- Si1−xGex (x = 0.25)/Si1−xGex (x = 0.0625) interface, (001) orientation, at the in-plane lattice constant of GaAs: ML-HSE06+SOC (remark: this method failed a lab check) conduction band discontinuity ΔEc (positive if higher in the second layer) -0.14 eV
- Rb2KUF6 in P21/c: ML-r2SCAN+U predicted band-gap energy 1.57 eV
- Cu2SiS3 in P42/mnm, No. 136, S-site F, in the growth that favours it most: ML-r2SCAN+rVV10 with HSE06 band edges (remark: further charges may be stable) formation energy with the Fermi level at midgap 1.75 eV
- amorphous P0.64Si0.27Hf0.09O2.32: ML-r2SCAN+rVV10 (remark: a learned potential made the glass) formation energy -2.58 eV/atom